All values below are estimates from a machine-learned model of what the named method would give, not calculations or measurements. Some random noise has been added.

What does estimated HSE06 give for the association energy (> 0 is attractive) for neutral pair from neutral constituents of Co at an interstitial site adjacent to F incorporated on the N sublattice in zinc blende BN? 3.3 eV.
The short answer is that the estimated r²SCAN segregation energy per atom (most stable interface position minus a position inside the semiconductor) for a single Hf interstitial at the junction of Nb6C5 and Si(111) (remark: an idealized interface) is -2.7 eV.
The estimated HSE06 functional places the binding energy (positive if they attract) (between neutral defects) for cadmium at a substitutional site neighboring nitrogen at a substitutional site in cubic diamond (carbon) at 5.3 eV.
Within the estimated HSE06 approximation, the pairing energy for neutral defects (isolated defects minus complex) for Fe on a lattice site paired with an Ag interstitial (Fe_C–Agᵢ) in cubic diamond (carbon) takes the value 7.7 eV.
Density functional theory with estimated HSE06 puts the complex binding energy (positive means attraction) for neutral pair from neutral constituents for a defect pair of C substituting for As and an interstitial Ta atom (C_{As}–Ta_{i}) in zinc-blende boron arsenide at 1.7 eV.
In the estimated r²SCAN+rVV10 description of the Au(111)/Mo-terminated Mo2B(001) interface with O at 0.88 monolayer coverage (remark: this method has passed no lab check, and failed one on pairs that react), the relaxed separation work (lower of the values for leaving the impurity on the film or on the substrate) is about 0.63 J/m2.
In estimated HSE06, the stepwise interstitial binding energy associated with the Sc interstitial attached to a vacancy with four Mg on neighbouring lattice sites in diamond cubic elemental silicon (remark: all defects neutral) is about 2.8 eV.
Estimated r²SCAN+rVV10 puts the work of separation (relaxed separated slabs minus the joined interface, per unit area, with the impurity on its preferred side) for a film of In(101) on tetragonal zirconia-structured HfO2(001) with 8.6 H atoms per square nanometre at the interface (remark: this method failed a lab check: a work of adhesion's change between two substrates) at 0.3 J/m2.
Checked the estimated HSE06 association energy (energy released on pairing) for neutral pair from neutral constituents for a Ti_i-Au_i pair in silicon (Si) and got about 1.0 eV.
Applied to the Al interstitial next to O-site F (Al_i–F_O) in ceria (CeO2) (#225), estimated HSE06 gives the Eb for neutral defects (> 0 is attractive) as 0.6 eV.
